Machine-learning estimates, not calculations

Q: What does estimated r2SCAN+rVV10 give for AuSn$_4$(001) on top of InP(110) (remark: this method failed a lab check: work of separation)?
A: The separation work is 0.89 J m-2.

Q: What does estimated r2SCAN+rVV10 give for Nb(100) on top of Ag$_3$PS$_4$(100) (remark: this method failed a lab check: work of separation)?
A: The separation work is 3.65 J m-2.

Q: What does estimated r2SCAN+rVV10 give for KBr(100) on top of ZnF$_2$(110)?
A: The separation work is 0.39 J m-2.

Q: What does estimated r2SCAN+rVV10 give for I4/mcm W2B(001) on I-4 ZnAl2Se4(001) (remark: this method failed a lab check: work of separation)?
A: The separation work is 2.33 J m-2.

Task: estimate the estimated r2SCAN+rVV10 result for Fd-3m SrPd2(111) on P63/mmc Sr(0001).
Answer: separation work 1.53 J m-2

Task: estimate the estimated r2SCAN+rVV10 result for Fm-3m NbN(100) on P63/mmc Ti2GaN(0001).
Answer: separation work 4.02 J m-2

Q: What does estimated r2SCAN+rVV10 give for Cu(100) on top of MgF$_2$(100) (remark: this method failed a lab check: work of separation)?
A: The separation work is 0.42 J m-2.

Task: estimate the estimated r2SCAN+rVV10 result for Te(10$\bar{1}$0) on top of ZnGeAs$_2$(100).
Answer: separation work 0.62 J m-2

Q: What does estimated r2SCAN+rVV10 give for the Ce(111)/B-type pentoxide-type Nb$_2$O$_5$(100) interface (remark: this method failed a lab check: a work of adhesion's change between two substrates)?
A: The ideal work of separation (W$_{sep}$) is 2.74 J m-2.

Q: What does estimated r2SCAN+rVV10 give for YZn(110) on top of Zr$_3$Te(110)?
A: The separation work is 2.77 J m-2.

Task: estimate the estimated r2SCAN+rVV10 result for NbAs$_2$(001) on top of Ti$_3$B$_4$(001).
Answer: separation work 3.22 J m-2

Task: estimate the estimated r2SCAN+rVV10 result for YMg(110) on top of BaF$_2$(110) (remark: this method failed a lab check: work of separation).
Answer: separation work 0.76 J m-2

Q: What does estimated r2SCAN+rVV10 give for ZnWO$_4$(010) on top of SiO$_2$(100) (P4$_1$2$_1$2)?
A: The separation work is 1.83 J m-2.

Q: What does estimated r2SCAN+rVV10 give for TiW(110) [bcc (110)] on top of Ti$_8$C$_5$(01$\bar{1}$2)?
A: The separation work is 3.88 J m-2.

Task: estimate the estimated r2SCAN+rVV10 result for Li(110) on top of ErMg(110).
Answer: separation work 1.41 J m-2

Q: What does estimated r2SCAN+rVV10 give for Cu(111) on top of VRh$_3$(100)?
A: The separation work is 4.05 J m-2.

Task: estimate the estimated r2SCAN+rVV10 result for I4/mmm Pa(110) on Fm-3m NbN(100).
Answer: separation work 3.08 J m-2

Task: estimate the estimated r2SCAN+rVV10 result for Cr$_2$AlC(10$\bar{1}$0) on top of GaAs(110) (remark: this method failed a lab check: work of separation).
Answer: separation work 1.14 J m-2

Q: What does estimated r2SCAN+rVV10 give for Pd$_4$S(100) on top of Hf(10$\bar{1}$0)?
A: The separation work is 5.1 J m-2.

Q: What does estimated r2SCAN+rVV10 give for P4/nmm WO3(001) on Pnma La2TiO5(100)?
A: The separation work is 1.53 J m-2.

Task: estimate the estimated r2SCAN+rVV10 result for the Ag(001)/monazite-type LaPO$_4$(001) interface (remark: this method failed a lab check: a work of adhesion's change between two substrates).
Answer: ideal work of separation (W$_{sep}$) 0.64 J m-2

Q: What does estimated r2SCAN+rVV10 give for cubic TaN(100) on top of Cu$_2$ZnSnSe$_4$(001) (remark: this method failed a lab check: work of separation)?
A: The separation work is 1.72 J m-2.

Task: estimate the estimated r2SCAN+rVV10 result for Pmn21 Cu2CdSiSe4(010) on P42/mnm SnO2(110).
Answer: separation work 0.79 J m-2

Q: What does estimated r2SCAN+rVV10 give for Pm-3n Mo3Ge(110) on P4/mbm KAlF4(001) (remark: this method failed a lab check: work of separation)?
A: The separation work is 0.31 J m-2.